# Learned estimates of DFT results (not first-principles results)

1. a-Y–Si–Al–O (16.7 at.% Y, 10.6 at.% Si, 10.6 at.% Al and 62.1 at.% O): an ML model of a learned potential mass density (ρ) 3.87 g/cm^3
2. amorphous Ge88B7In5 oxide: ML-r²SCAN (remark: a learned potential made the glass) static relative permittivity εr 5.89
3. Al₀.₄₃₇₅In₀.₅₆₂₅As/Ga₀.₃₁₂₅Al₀.₆₈₇₅As heterojunction on a (001) GaSb substrate: ML-HSE06 + spin-orbit coupling (remark: this method failed a lab check) conduction band offset Ec(Al₀.₆₈₇₅Ga₀.₃₁₂₅As) − Ec(In₀.₅₆₂₅Al₀.₄₃₇₅As) 0.25 eV
4. S₃SbY (P2₁/m), neutral Sb-site vacancy, Sb-rich conditions: ML-r²SCAN+rVV10 formation enthalpy 2.21 eV
5. InNb₃O₉(10-2) (C2/c): ML-r²SCAN+rVV10 ionization energy 7.70 eV
6. C₁₂H₁₆MgO₈ (P2₁/c), substitutional Li impurity at the Mg site, under the most favorable growth conditions for the defect: ML-r²SCAN with HSE06 band edges (remark: further charges may be stable) formation energy with the Fermi level at midgap 0.51 eV
7. Ti₀.₄Zr₀.₆O₂/ML WSe₂: ML-r²SCAN with hybrid band edges (remark: a learned potential made the glass; this method failed a lab check) conduction band discontinuity (Zr₀.₆Ti₀.₄O₂ minus WSe₂) 0.35 eV
8. BL CaHCl: ML-r²SCAN+rVV10 (remark: this method failed a lab check) work of separation 0.363 J/m2
9. AgTa0.25Nb0.75O3/Ba0.5Ca0.5Sn0.25Ge0.75O3 on La0.5Y0.5Al0.5Sc0.5O3(001): an ML model of a dielectric-dependent hybrid + spin-orbit coupling (remark: this method failed a lab check) valence band offset Ev(AgTa₀.₂₅Nb₀.₇₅O₃) − Ev(Ba₀.₅Ca₀.₅Sn₀.₂₅Ge₀.₇₅O₃) 0.99 eV
10. Cu₉In₄La(20-25) (R3c): ML-r²SCAN specific surface energy 1.25 J/m2
11. Au₆CoPd₁₈V₂(01-13) (P-3m1): ML-r²SCAN+rVV10 vacuum work function 5.11 eV
12. Sr2GeSiAs4 (C2): ML-r²SCAN heat of formation -0.72 eV atom⁻¹
13. AuFe₄Ti(100) (F-43m): ML-r²SCAN vacuum work function 4.20 eV
14. Au6Zn2Sn (C2/m): ML-r²SCAN estimated band gap 0.00 eV
15. YSrGe2 (Cmcm), (112) surface: ML-r²SCAN vacuum work function 3.29 eV
16. InLa₄Pd(210) (F-43m): ML-r²SCAN vacuum work function 2.95 eV